# Learned estimates of DFT results for real and hypothetical materials (not calculations)

According to ML-r2SCAN+rVV10, Ba2Hf2GeSe3(011) surface (No. 51) has a surface energy of 0.77 J/m2.
According to ML-r²SCAN, a (111) slab of rubidium gold selenide RbAu2Se3 (No. 12) has a surface energy of 0.19 J/m2.
At the ML-r²SCAN level, Be solute in Ta at 500 K shows a free energy of segregation to grain boundaries of -1.78 eV.
At the ML-HSE06 level, Cs2S3F3 (No. 63) shows an estimated band gap of 2.50 eV.
At the ML-r2SCANh level, lithium metaphosphate (No. 167) shows a static dielectric constant of 8.3.
According to an ML model of the study of adsorption in HSE06 (starting from r2SCAN's structures), a (11-21) slab of dysprosium rhodium boride DyRh3B2 (No. 191) has an adsorption energy of H by HSE06 of -0.90 eV.
According to ML-r²SCAN, Al2Ge3N4(10-11) surface (No. 166) has a work function of 4.89 eV.
At the ML-r2SCAN with HSE06 band edges level, In on P's site in YIn23Al8P32 (P-42m) (in the growth that favours it most) (remark: further charges may be stable) shows a formation energy with Fermi level in mid gap of 2.24 eV.
According to ML-r²SCAN, a-Al33.7Si8.4O38.8N19.1 (remark: a learned potential made the glass) has a static dielectric constant of 8.7.
According to ML-r2SCAN+rVV10 with HSE06 band edges, a film of Ag (111) on β-YF3-type YF3 (001) has an electron barrier of 4.49 eV.
According to ML-r2SCAN with HSE06 band edges, substitutional Mn on the Ge site in ordered Ge0.3125Si0.6875 (No. 1) (remark: further charges may be stable) has a transition level above valence band (+1/0) of 0.04 eV.
At the ML model of a dielectric-dependent hybrid + SOC level, the β-(Al0.625Ga0.375)2O3–β-Ga2O3 heterointerface (substrate: β-Al0.5Ga1.5O3(−201)) (remark: this method failed a lab check) shows a hole barrier from the first layer into the second of -0.29 eV.
According to ML-r2SCAN with HSE06's shift, amorphous germanium-arsenic-tellurium-selenium (34 at.% Ge, 23 at.% As, 13 at.% Te and 30 at.% Se) (remark: a learned potential made the glass; this method failed a lab check) has an estimated Tauc gap of 0.80 eV.
According to ML-r2SCAN with HSE06 band edges, Mo2C on GaN(000-1) (remark: this method failed a lab check) has an electron barrier of 1.17 eV.
According to ML-GW (G0W0@r2SCAN), CaAl2Se2S2 (No. 66) has an estimated band gap of 5.07 eV.
At the ML-r²SCAN level, NaScAs2O7 (No. 5) shows an electronic permittivity of 3.11.
At the ML-r2SCAN+rVV10 level, KNaSi2O5 (No. 14) shows an estimated band gap of 5.20 eV.
According to ML-r²SCAN, a (10-12) slab of manganese rhodium carbide Mn2Rh2C (No. 164) has a work function of 4.33 eV.
According to ML-r²SCAN, Zr2CoCuIr8Pd5 (No. 156) has a bulk modulus of 254 GPa.
At the ML-r²SCAN level, ZrTiSi (P-62m) shows a phonon-limited resistivity at 300 K of 36.2 μΩ cm.
According to an ML model of a dielectric-dependent hybrid + SOC, the β-AlIn0.5Ga0.5O3–β-AlIn0.25Ga0.75O3 heterointerface (substrate: β-Ga2O3(−201)) (remark: this method failed a lab check) has an electron barrier from the first layer into the second of 0.33 eV.
According to ML-r2SCAN with HSE06's shift, a-Si20.6B13.1Ba5.9O47.7N12.7 (remark: a learned potential made the glass; this method failed a lab check) has an estimated Tauc gap of 5.48 eV.
At the ML-r²SCAN level, SrSb3O6(10-14) surface (No. 148) shows a surface energy of 0.17 J/m2.
At the ML-r2SCAN+rVV10 level, zirconium-hafnium metallic glass (53 at.% Zr and 47 at.% Hf) (remark: a learned potential made the glass) shows a Young's modulus of 73 GPa.